{"compound": "monoclinic Ac2Nd2CdNiO8", "space_group": "P2_1/c, No. 14", "method": "ML-r2SCAN", "remark": "without LO-TO splitting", "highest optical phonon frequency at Γ [cm⁻¹]": 617}
{"compound": "monoclinic Li3Bi3Mo4W2O24", "space_group": "P2/c, No. 13", "method": "ML-r2SCAN", "remark": "without LO-TO splitting", "highest optical phonon frequency at Γ [cm⁻¹]": 969}